Surrogate-model predictions

A Cl<sub>O</sub>-Ta<sub>Ge</sub> pair in alpha-quartz germanium dioxide in P3<sub>1</sub>21 was studied in ML-HSE (remark: shallow levels aren't counted), where its transition level above valence band (+2/+1) equals 3.92 eV.